Surrogate-model predictions for possibly hypothetical materials

| Crystal | Symmetry | Case | Method | Remark | Result |
|---|---|---|---|---|---|
| wesselsite (strontium copper tetrasilicate) | - | - | ML-r2SCAN+U | - | shear modulus μ 38 GPa |
| amorphous Al41Ta25Ni23P11 oxide | - | - | ML-r2SCAN+rVV10 | a learned potential made the glass | E-modulus 105 GPa |
| Al0.0625Ga0.9375As0.5Sb0.5/InP heterostructure on InP(001) | - | - | ML-HSE06+SOC | this method failed a lab check | Ev(first layer) - Ev(second layer) 0.8 eV |
| AlxGa1−xSb (x = 0.1875)/InxGa1−xAs (x = 0.4375) heterostructure on InAs(001) | - | - | ML-HSE06+SOC | this method failed a lab check | Ec(second layer) - Ec(first layer) -1.0 eV |
| nickel metasilicate | No. 51 | neutral Va_{O} center, O-rich | ML-r²SCAN | - | ΔEf 5.2 eV |
| CoB26N27 | No. 8 | - | ML-r2SCAN+rVV10 | - | estimated band gap 1.0 eV |
| Na3LiPu2S6 | No. 12 | N_{S} center | ML-r2SCAN+rVV10 with HSE06 band edges | further charges may be stable | acceptor ionization energy (0/-1) 0.9 eV |
| Mo3La on amorphous SiO2 | - | - | ML-r²SCAN | a learned potential made the glass | rigid work of separation 2.0 J/m^2 |
| ZrO2-terminated BaZrO3(001) covered by Pd(001) | - | - | ML-r2SCAN+rVV10 with HSE06 band edges | - | n-SBH 2.3 eV |
| a-SiO2/a-HfO2 interface with PmO_x interlayer | - | - | ML-r²SCAN | a learned potential made the glass; this method failed a lab check; the HfO2 is largely crystalline | ΔVth -0.55 V |
| CoPt5Sb | P4/mmm | - | ML-r²SCAN | - | estimated band gap 0.0 eV |
| C15H10Cl2N2O2 | P-1 | (011) surface | ML-r²SCAN | - | γ_surf 0.1 J/m^2 |